{"formula": "Pd(001) on Ta-ended Ta2N(0001) (ε-Fe2N structure)", "xc": "ML-r²SCAN+rVV10", "remark": "this method failed a lab check", "ideal work of separation [J m⁻²]": 5.8}